A fitted model's guesses for possibly hypothetical materials

| Compound | Functional | Interface energy per unit area [J/m2] |
|---|---|---|
| Ta2B/ZnS (001) | ML-DFT-r2SCAN | 1.13 |
| W2B/c-BN (110) | ML-DFT-r2SCAN | 4.50 |
| Mo3Si on GaSb(001) | ML-DFT-r2SCAN | 1.53 |
| Rh2P/Si (001), with interfacial Zr | ML-DFT-r2SCAN | 0.04 |